Neural-network predictions for materials that may not exist (not calculations)

## Zr₁₀VBi₅ (I422), (101)-oriented surface
ML-r2SCAN meta-GGA results
surface energy: 1.28 J m-2

## CaZr₃ON₃ (Pm3̄m), (111)-oriented surface
ML-r2SCAN meta-GGA results
surface energy: 1.73 J m-2

## Cs₂BH₄ (P2₁/m), (001)-oriented surface
ML-r2SCAN+rVV10 results
surface energy: 0.14 J m-2

## YIrPb2 (Cmcm), (130) surface
ML-r2SCAN meta-GGA results
surface energy: 0.68 J m-2

## NeCdSiP4 (I-4), (211) surface
ML-r2SCAN meta-GGA results
surface energy: 0.60 J m-2

## NiCaTi2O6 (Amm2), (120) surface
ML-r2SCAN meta-GGA results
surface energy: 1.26 J m-2

## Au₂(O₂)F₆ (P1̄), (100)-oriented surface
ML-r2SCAN+rVV10 results
surface energy: 0.21 J m-2

## Fe₄ZnN (C2/c), (101̄)-oriented surface
ML-r2SCAN meta-GGA results
surface energy: 1.72 J m-2

## SrPd2Ga (R-3m), (0001) surface
ML-r2SCAN meta-GGA results
surface energy: 0.85 J m-2

## cesium thallium trichloride (CsTlCl₃) (Fm3̄m), (111)-oriented surface
ML-r2SCAN+rVV10 results
surface energy: 0.20 J m-2

## Mg₃ZnSe₄ (P6₁22), (101̄1)-oriented surface
ML-r2SCAN+rVV10 results
surface energy: 0.66 J m-2

## CaCu₃Co₄O₁₂ (Im3̄), (100)-oriented surface
ML-r2SCAN meta-GGA results
surface energy: 1.65 J m-2

## Ba₄B₃O₁₀ (I4/mmm), (112)-oriented surface
ML-r2SCAN meta-GGA results
surface energy: 0.45 J m-2

## O₂N (R3̄m), (0001)-oriented surface
ML-DFT-LDA results
surface energy: 0.10 J m-2

## W3Bi2 (P4/mbm), (210) surface
ML-GGA-PBEsol results
surface energy: 0.37 J m-2

## Tl₈Mn₅O₁₄ (R3̄c), (112̄6)-oriented surface
ML-r2SCAN meta-GGA results
surface energy: 0.39 J m-2

## Ca₂GeON₂ (P3̄m1), (011̄2)-oriented surface
ML-r2SCAN+rVV10 results
surface energy: 0.93 J m-2

## SrSc2S4 (Cmcm), (001) surface
ML-r2SCAN meta-GGA results
surface energy: 0.70 J m-2

## Sr₂CuAu₃Sb₄ (P4̄m2), (100)-oriented surface
ML-r2SCAN+rVV10 results
surface energy: 0.65 J m-2

## Mg₄NO₆ (R3̄c), (101̄1)-oriented surface
ML-r2SCAN+U results
surface energy: 1.13 J m-2

## NbMoGaC (P-3m1), (10-10) surface
ML-r2SCAN meta-GGA results
surface energy: 1.96 J m-2

## Y₅Ag₂Sb (P6̄2c), (0001)-oriented surface
ML-r2SCAN+rVV10 results
surface energy: 1.17 J m-2

## SrNi₂Zn₃ (Cmcm), (110)-oriented surface
ML-r2SCAN meta-GGA results
surface energy: 1.10 J m-2

## LiYMgP₂ (P3m1), (112̄0)-oriented surface
ML-r2SCAN meta-GGA results
surface energy: 1.05 J m-2